These calculated values have been blurred a little, so none is exact

We ran approximate HSE06 on a substitutional silicon impurity at the hafnium site neighboring a substitutional zirconium impurity at the hafnium site (SiHf–ZrHf) in monoclinic hafnium(IV) oxide [P21/c, #14] and found that its complex binding energy for neutral defects (positive = bound) is -0.16 eV.

When Cl on O's site next to Ta on Zr's site in monoclinic ZrO2 [P21/c] is calculated with approximate HSE06, the complex binding energy for (Cl_O–Ta_Zr)^{-2} from Cl_O^{-1} + Ta_Zr^{0} + e⁻ (positive = bound) is 1.32 eV.

We ran approximate HSE06 on a substitutional selenium atom neighboring a substitutional selenium atom (SeSi–SeSi) in diamond cubic elemental silicon [Fd-3m, #227] and found that its complex binding energy for (Se_Si–Se_Si)^{0} from Se_Si^{0} + Se_Si^{0} (positive = bound) is 1.49 eV.

When interstitial O next to interstitial O in diamond-cubic Ge [Fd-3m] is calculated with approximate HSE06, the complex binding energy for neutral defects (positive = bound) is 0.84 eV.

We ran approximate HSE06 on B on C's site next to Ga on Si's site in 4H-SiC [P63mc] and found that its complex binding energy for neutral defects (positive = bound) is 1.9 eV.

We ran approximate HSE06 on a substitutional magnesium impurity at the gallium site neighboring a substitutional magnesium impurity at the gallium site (MgGa–MgGa) in wurtzite gallium mononitride and found that its complex binding energy for (Mg_Ga–Mg_Ga)^{-2} from Mg_Ga^{-1} + Mg_Ga^{-1} (positive = bound) is -0.71 eV.

We ran approximate HSE06 on a substitutional aluminum impurity at the hafnium site neighboring a substitutional tantalum impurity at the hafnium site (AlHf–TaHf) in monoclinic hafnium zirconate (HfZrO4) [Pc, #7] (ordered alloy) and found that its complex binding energy for neutral defects (positive = bound) is 4.07 eV.

When a missing gallium atom neighboring hydrogen in an interstitial position (V_Ga–H_i) in β-gallium sesquioxide is calculated with approximate HSE06 (remark: the host may rearrange around v_Ga–H_i(+1); v_Ga–H_i can rearrange into a lower defect; v_Ga can rearrange into a lower defect), the complex binding energy for (V_Ga–H_i)^{+1} from V_Ga^{0} + H_i^{+1} (positive = bound) is 1.43 eV.